Estimates for ideal, clean interfaces

Pm-3m ThTe(110) on P-3m1 PtSe2(0001) was studied in ML-estimated r2SCAN+rVV10, where its W_sep equals 1.32 J/m^2.
hexagonal C (0001) grown on CoGa (110) was studied in ML-estimated r2SCAN+rVV10, where its W_sep equals 0.33 J/m^2.
R-3m GaGeTe(0001) on P4/n SrBr2(110) was studied in ML-estimated r2SCAN+rVV10, where its W_sep equals 0.18 J/m^2.
Pb(001) on CaSnO3(001) (orthorhombic perovskite structure) was studied in ML-estimated r2SCAN+rVV10 (remark: this method failed a lab check: a work of adhesion's change between two substrates), where its W_sep equals 0.68 J/m^2.